Estimates, from a fitted model

Re: ML-estimated polycrystalline bulk modulus of In$_{5}$CoTa
It's 110 gigapascals.